Surrogate-model predictions

formula, functional, work of separation [J/m²]
Fm-3m HfN(100) on Fd-3m LiGa(111), ML-predicted r2SCAN+rVV10, 1.24
hexagonal WC(10-11)/cubic TiN(100), ML-predicted r2SCAN+rVV10, 2.68